Machine-learning estimates, not calculations

## I4/mmm In(110) on I4/mmm TiGa3(101)
surrogate r2SCAN+rVV10 results
work of separation: 1.8 J/m²